Values estimated by a neural network:

KMn₈Nb₃GaHg₂ (space group P3m1, no. 156) by ML-DFT-r2SCAN => density 7.49 g/cm³
Ba₃La₂UO₉ (space group P3̄m1, no. 164) by ML-DFT-r2SCAN => density 6.47 g/cm³
CoMoGa₂Te₆ (space group P2₁/m, no. 11) by ML-r2SCAN+rVV10 => density 6.33 g/cm³
Ba₈Sc₅S₂ (space group I4/mmm, no. 139) by ML-r2SCANh => density 3.68 g/cm³